# Neural-network predictions for possibly hypothetical materials (not calculations)

an ML model of a learned potential predicts that Si0.77Mg0.23O1.77 glass has a mass density (ρ) of 2.3 g/cc. an ML model of a learned potential gives Si0.79Ta0.17Al0.04OxNy glass (N/(N+O) = 0.35) a mass density (ρ) of 3.6 g/cc. an ML model of a learned potential gives Ga7S79Si14 glass a mass density (ρ) of 2.0 g/cc. an ML model of a learned potential gives As19Sb22Se59 glass a mass density (ρ) of 4.8 g/cc. an ML model of a learned potential predicts that Si0.56Al0.29Y0.09La0.06OxNy glass (N/(N+O) = 0.06) has a mass density (ρ) of 3.0 g/cc. an ML model of a learned potential predicts that amorphous Al58Mg33Si9 oxide has a mass density (ρ) of 2.8 g/cc. an ML model of a learned potential predicts that amorphous Mg77Al23 oxide has a mass density (ρ) of 2.9 g/cc. an ML model of a learned potential predicts that Ga13Ge20S67 glass has a mass density (ρ) of 2.7 g/cc.